Values estimated by a neural network for possibly hypothetical materials:

[an ML model of a dielectric-dependent hybrid + SOC] AgSbO3/K0.5Na0.5NbO3 on SrTiO3(001) (remark: this method failed a lab check): valence-band offset (AgSbO3 minus K0.5Na0.5NbO3) = 0.64 eV
[ML-DFT (r2SCAN)] AuCuGa3 in Pnma: E_form = -0.10 eV/atom
[ML-r²SCAN with HSE06 band edges] C10H19N2O4P in #4, C_H (remark: further charges may be stable): (0/−) thermodynamic transition level above the valence band edge = 3.80 eV
[ML-r²SCAN+rVV10 with HSE06 band edges] CaCu5-type ThIr5 (0001) on X1-La2SiO5 (100) (remark: this method failed a lab check): Schottky barrier to the conduction band = 2.64 eV
[ML-r²SCAN+rVV10] boron zirconium magnesium oxynitride glass (B0.43Zr0.29Mg0.28O0.215N0.86) (remark: a learned potential made the glass): E_form = -1.62 eV/atom
[ML-r²SCAN+rVV10] amorphous Sb31Ge31S38 (remark: a learned potential made the glass): material density = 4.50 g/cm3
[ML-DFT-PBEsol] Al2CrPd9 (112) surface in #123: vacuum work function = 4.91 eV
[ML-r²SCAN+rVV10] C14H20F4N2O4U in P-1: E_form = -0.70 eV/atom
[ML-hybrid DFT (HSE06)] CaNdFeWO6 in Fmm2: clamped-ion dielectric permittivity ε(∞) = 5.15
[ML-DFT (r2SCAN)] N3Ti4 in #139 (remark: without LO-TO splitting): highest-frequency Γ mode without LO–TO splitting = 637 cm⁻¹
[ML-r²SCAN+rVV10 with HSE06 band edges] cubic Ca3SnO (110) on a rhombohedral Al2O3 (01-12) substrate: valence-band offset (Ca3SnO minus Al2O3) = 5.87 eV
[ML-DFT (r2SCAN)] crystalline V3TaN4 in contact with a-Al2O3 (remark: a learned potential made the glass): unrelaxed work of separation = 1.36 J m⁻²
[ML-r²SCAN+rVV10] Ti0.61Nb0.25Si0.07La0.07O2.09 glass (remark: a learned potential made the glass): material density = 4.22 g/cm3
[ML-r²SCAN+rVV10] Hf0.42Si0.29W0.29O2.29 glass (remark: a learned potential made the glass): E_form = -2.96 eV/atom
[ML-DFT (r2SCAN)] Se0.8S0.16Zr0.04 glass (remark: a learned potential made the glass): static k value = 8.0
[ML-r²SCAN+rVV10] Ga0.8Hf0.2O1.6 glass (remark: a learned potential made the glass): material density = 6.20 g/cm3
[ML-r²SCAN with HSE06's shift] TiSiOx glass (Ti:Si = 79:21) (remark: a learned potential made the glass; this method failed a lab check): estimated optical band gap Eg from the Tauc plot = 4.16 eV
[ML-r²SCAN+U] CuF8Fe2H9N3 in #14 (remark: without LO-TO splitting): highest-frequency Γ mode without LO–TO splitting = 3648 cm⁻¹
[ML-r²SCAN+U and HSE06] BiO4RhZn in #1: static dielectric constant = 19.8
[ML-DFT (r2SCAN)] BeCs4HgS8Sn2 in #5: effective hole mass = 3.6 m_0
[an ML model of the study of a defect (r²SCAN, against HSE06's band edges)] CaH6Pt in #216, Cu_Pt (remark: further charges may be stable): defect formation energy at mid-gap under the most favorable growth conditions = 2.05 eV
[ML-hybrid DFT (HSE06)] Ca2O4Si (112) surface in #122, from the bulk band edges: ionisation energy = 5.97 eV
[ML-r²SCAN+rVV10] BiLi5O in #164: bulk elastic modulus = 38.6 GPa
[ML-r²SCAN+rVV10] Br2Cl2F2SnTl2 in #2: me* = 0.74 m_0
[ML-DFT (r2SCAN)] Al4Hg3Sr2Ti in #115: Drude plasma energy ħΩ_p = 3.01 eV
[ML-DFT (r2SCAN)] La3S4 in #215: modulus of rigidity = 23.5 GPa
[ML-hybrid DFT (HSE06)] SeSn2Te2Zn (100) surface in #17, from the bulk band edges: ionisation energy = 4.86 eV
[ML-DFT (r2SCAN)] O12P3TeTi in #161: Drude plasma energy ħΩ_p = 1.20 eV
[ML-r²SCAN+rVV10] silicon lanthanum oxynitride glass (Si0.95La0.05O1.136N0.559) (remark: a learned potential made the glass): E_form = -2.28 eV/atom
[ML-DFT (r2SCAN)] Co2Cu2Ti in #71: E_form = -0.05 eV/atom
[ML-DFT (r2SCAN)] Cs2NiTe2S in P-1, neutral S vacancy, S-rich: energy of formation = 2.22 eV
[ML-DFT (r2SCAN)] Al4CoGe2Y in #166: intrinsic resistivity at 300 K = 22.2 μΩ·cm